Surrogate-model predictions

FePt (001) on top of PrAlO3 (01-12); estimated r2SCAN+rVV10 (remark: this method failed a lab check: work of separation); ideal work of separation: 2.1 J/m²